# Values estimated by a neural network for materials that may not exist (not simulated directly)

According to ML-r2SCAN+rVV10, amorphous Ga47Si36Zr17 oxide (remark: a learned potential made the glass) has a density ρ of 4.0 g/cc.

According to ML-r2SCAN+rVV10, Fm-3m SrO(100) on P21/c As2Se3(010) (remark: this method failed a lab check) has an interfacial work of separation of 0.4 J/m².

At the ML-r2SCAN level, orthorhombic NiFe2SiO6 (space group Pbca) shows a formation energy from the elements of -2.0 eV atom⁻¹.

According to ML-r2SCAN+U, Mg4Ta2V15Zn6Cr3O40 (space group P21/c) (remark: without LO-TO splitting) has a highest optical phonon frequency at Γ of 713 cm-1.

At the ML-r2SCAN+U level, tetragonal ordered Ba2GaTa0.125Nb0.875O6 (space group I4mm) shows a shear modulus G of 89 GPa.

According to ML-r2SCAN+rVV10 with HSE06 band edges, a hexagonal NiAs(10-10)/cubic SrTiO3(100) Schottky contact (remark: this method failed a lab check) has an electron barrier height of 0.8 eV.

According to ML-r2SCAN with HSE06 band edges, an YGa6/4H-SiC(000-1) stack (remark: this method failed a lab check) has an electron barrier height of 2.5 eV.

At the ML-r2SCAN+U level, Sr2Ti3O8 (space group C2/m) shows a hole effective mass of 2.6 m_e.

According to ML-r2SCAN+rVV10, tetragonal MgCaO2 (space group I41/amd) has a predicted band gap of 4.8 eV.

According to ML-r2SCAN+D3, amorphous As19Se68Te13 (remark: a learned potential made the glass) has a formation energy per atom of 0.0 eV atom⁻¹.

At the ML-r2SCAN with HSE06 band edges level, a Lu_i center in tetragonal LuTaO4 (space group I41/a) (in the growth that favours it most) (remark: further charges may be stable) shows a formation energy (EF = Eg/2) of 3.0 eV.

At the ML-r2SCAN+rVV10 with HSE06 band edges level, a cubic LaRh2(110)/trigonal CaZn2P2(0001) Schottky contact (remark: this method failed a lab check) shows an electron barrier height of 0.9 eV.

At the ML-r2SCAN level, Er5Si3 on Si(001), with segregated Sn shows an interfacial energy of 0.5 J/m².

At the ML-r2SCAN with HSE06 band edges level, a N_P center in triclinic RuP3 (space group P-1) (remark: further charges may be stable) shows an E(0/−) - E_VBM of 1.5 eV.

According to ML-r2SCAN, trigonal Ca2Cu[Sc(OH)4]2(OH)4 (space group P3m1) has an electron effective mass of 14 m_e.

According to ML-r2SCAN with HSE06's shift, amorphous 54SiO2-23CaO-23TeO2 (mol%) (remark: a learned potential made the glass; this method failed a lab check) has a predicted optical band gap Eg from the Tauc plot of 4.4 eV.